ML-r2SCAN predicts that non-crystalline Al<sub>2</sub>O<sub>3</sub>–Y<sub>2</sub>O<sub>3</sub>–La<sub>2</sub>O<sub>3</sub> (81 mol% Al<sub>2</sub>O<sub>3</sub>, 10 mol% Y<sub>2</sub>O<sub>3</sub>, 9 mol% La<sub>2</sub>O<sub>3</sub>) (remark: a learned potential made the glass) has a static dielectric constant of 11.1.
ML-r2SCAN predicts that intermetallic LaLi<sub>6</sub>In<sub>3</sub> [P1] has an E<sub>f</sub> of -0.33 eV per atom.
ML-r2SCAN predicts that a dilute Mn impurity in fcc Cu has a solution energy relative to the elemental solute of 0.16 eV.
ML-r2SCAN+rVV10 predicts that Ta<sub>6</sub>As<sub>5</sub>Au<sub>2</sub>Se<sub>8</sub> [P4/mmm] has a G of 42.7 GPa.
ML-r2SCAN with HSE06 band edges gives O<sub>N</sub> in Zr<sub>2</sub>N<sub>2</sub>Se [P6<sub>3</sub>/mmc] (in the growth environment that most promotes this defect) (remark: further charges may be stable) an energy of defect formation with the Fermi level at the gap centre of -0.84 eV.
ML-r2SCAN+rVV10 gives C<sub>4</sub>H<sub>4</sub>CuN<sub>4</sub>O<sub>6</sub> [Pmna] (300 K) an isotopically pure κ<sub>ph</sub> of 1.72 W/(m K).
ML-r2SCAN+rVV10 gives monolayer HfSe2 on Nb(110) an energy per unit area to separate the interface into unrelaxed slabs of 1.80 J/m2.
ML-r2SCAN+rVV10 predicts that Rb<sub>3</sub>Er<sub>2</sub>SbS<sub>6</sub> [C2/m] has a Tr(κ<sub>L</sub>)/3 of the isotopically pure material at 300 K (BTE, r2SCAN functional) of 1.72 W/(m K).
ML-r2SCAN+rVV10 gives cubic FeSi(100) covered by cubic BP(110) (remark: this method failed a lab check) an ideal work of separation of 2.73 J/m2.
ML-r2SCANh predicts that Au<sub>2</sub>SiS<sub>3</sub> [P2<sub>1</sub>2<sub>1</sub>2<sub>1</sub>] has an electronic part of the relative permittivity (ε<sub>el</sub>) of 5.91.
ML-r2SCAN+rVV10 with HSE06 band edges gives monolayer MoSe2 on VTe2 (remark: this method failed a lab check) an electron injection barrier of 1.03 eV.
ML-r2SCAN with hybrid band edges gives Nd<sub>0.8</sub>Ti<sub>0.2</sub>O<sub>1.6</sub> on top of GaN (remark: a learned potential made the glass; this method failed a lab check; 4f levels left out) a conduction band offset (Nd<sub>0.8</sub>Ti<sub>0.2</sub>O<sub>1.6</sub> relative to GaN) of 1.57 eV.
ML-r2SCAN with HSE06 band edges predicts that the In<sub>2</sub>AsP(001)/Ta<sub>2</sub>B interface (remark: this method failed a lab check) has an electron injection barrier of 0.00 eV.
ML-HSE06 predicts that ZrSi<sub>2</sub>As<sub>4</sub> [I-4] has an estimated E<sub>gap</sub> of 0.60 eV.
ML-r2SCAN+rVV10 on a learned potential's paths predicts that Ba diffusing interstitially in barium tin arsenide (Ba<sub>5</sub>Sn<sub>2</sub>As<sub>6</sub>) [Pbam] (ion charge: 2, path: the easiest) has a migration energy barrier of 0.77 eV.
ML-r2SCAN+rVV10 gives Na<sub>6</sub>In<sub>2</sub>H<sub>9</sub>Cl<sub>3</sub> [P2<sub>1</sub>/c] an E<sub>f</sub> of -0.68 eV per atom.
ML-r2SCAN predicts that the (131) surface of SrSi3SnPd5 [C2/m] has a γ<sub>surf</sub> of 0.97 J/m2.
ML-r2SCAN predicts that a neutral Ge vacancy in BaSc2Ge3O10 [P21/m] (Ge-rich) has a formation energy of 8.77 eV.
ML-r2SCAN predicts that thallium aluminum titanium sulfide (Tl<sub>2</sub>Al<sub>2</sub>Ti<sub>3</sub>S) [C2] has an estimated E<sub>gap</sub> of 0.00 eV.
ML-r2SCAN gives non-crystalline Si<sub>0.65</sub>Ca<sub>0.35</sub>O<sub>1.159</sub>N<sub>0.327</sub> (remark: a learned potential made the glass) a static dielectric constant of 8.5.
ML-r2SCAN+rVV10 predicts that Zn<sub>2</sub>As<sub>2</sub>O<sub>7</sub> [C2/m] has an estimated E<sub>gap</sub> of 2.85 eV.
ML-r2SCAN+U predicts that sodium actinium cobalt oxide (NaAc<sub>3</sub>Co<sub>2</sub>O<sub>9</sub>) [Cc] has an electron effective mass m* of 2.8 mₑ.
ML-r2SCAN+rVV10 with HSE06 band edges gives N<sub>Te</sub> in Cu<sub>2</sub>SiTe<sub>3</sub> [Cc] (remark: further charges may be stable) an acceptor ionization energy (−1/0) of 0.00 eV.
ML-r2SCAN with hybrid band edges predicts that amorphous Ga0.8Hf0.2O1.6 on InGaAs2 (remark: a learned potential made the glass; this method failed a lab check) has a conduction band offset (Ga<sub>0.8</sub>Hf<sub>0.2</sub>O<sub>1.6</sub> relative to InGaAs<sub>2</sub>) of 1.22 eV.
ML-HSE06 predicts that a (1 1 1) slab of barium calcium iron fluoride (BaCaFeF<sub>7</sub>) [P2/c] (from the bulk band edges) has a VBM depth below vacuum of 9.33 eV.
ML-r2SCAN gives Ba3La2Pd2 [C2/m] an incompressibility of 18.4 GPa.
ML-r2SCAN gives ordered Pd<sub>2</sub>In<sub>0.5</sub>Al<sub>0.5</sub> [P2<sub>1</sub>/m] a mean linear CTE at 300 K of 13.2 ppm/°C.
ML-r2SCAN+rVV10 predicts that C<sub>15</sub>H<sub>18</sub>O<sub>5</sub>Os<sub>2</sub> [Cc] has an E<sub>f</sub> of -0.23 eV per atom.
ML-HSE06 + SOC gives the Al<sub>0.1875</sub>Ga<sub>0.8125</sub>As<sub>0.5</sub>P<sub>0.5</sub>/AlSb<sub>0.6875</sub>As<sub>0.3125</sub> heterojunction, (001) orientation, at the in-plane lattice constant of CdTe (remark: this method failed a lab check) a valence band offset (Al<sub>0.1875</sub>Ga<sub>0.8125</sub>As<sub>0.5</sub>P<sub>0.5</sub> relative to AlAs<sub>0.3125</sub>Sb<sub>0.6875</sub>) of 0.14 eV.
ML-r2SCAN+rVV10 with HSE06 band edges gives P63/mmc Zr2N2S(0001) on Ia-3 Nd2O3(110) (remark: 4f levels left out) a valence band offset (Zr<sub>2</sub>N<sub>2</sub>S relative to Nd<sub>2</sub>O<sub>3</sub>) of 2.00 eV.
ML-HSE06 gives Cr4AsPBr2O8 [P1] an electronic part of the relative permittivity (ε<sub>el</sub>) of 3.71.
ML-RPBE predicts that the (130) facet of AuZr$_{3}$N [Cmcm, no. 63] has a DFT-RPBE CO adsorption energy of -2.26 eV.